- (112) BeHgO4Pt surface (P4122, tetragonal): ML-r2SCAN surface energy σ 1.26 J m⁻²